Calculated results with some random noise added

| Crystal | Case | Functional | Binding energy (positive if they attract) (Al_C(0) + Al_C(0) → Al_C–Al_C(0)) [eV] |
|---|---|---|---|
| diamond | nearest-neighbor pair of substitutional Al on the C sublattice and an Al_C substitution | approximate HSE06 | 3.06 |